Within ML-r2SCAN+rVV10, amorphous 93.6SiO$_{2}$–4.3Al$_{2}$O$_{3}$–2.1P$_{2}$O$_{5}$ (mol%) (remark: a learned potential made the glass) is found to have a formation energy of -2.9 eV/atom.
Within ML-r2SCAN, hafnium oxide phosphate (C2/m, #12) is found to have a shear modulus of 56 GPa.
A neutral Rh vacancy defect (VRh) in Zr-Mn-Rh compound ZrMnRh$_{2}$ (Fm$\bar{3}$m, #225) (Rh-rich conditions) was studied in ML-r2SCAN, where its formation energy equals 1.9 eV.
Within ML-r2SCAN, Ca and Ni on each other's sites in Sr3CaNi (P21/m) (charge: 0) is found to have an energy to exchange two nearby atoms of 1.4 eV.